Estimates, from a fitted model

For each compound: ML-estimated melting point [K]; ML-estimated volume per atom [Å³/atom]; ML-estimated bulk modulus [GPa]
Cr3.43Ga0.57 1715 12.29 160
AlCl3O9 444 14.04 22
PbSc 1589 24.3 64
Ge2Au 756 19.24 90
SnAs2S6 734 23.7 19
ScCoS3 1429 17.88 75
Cs3PrI6 950 51.4 10
Hf5C3 3243 15.15 180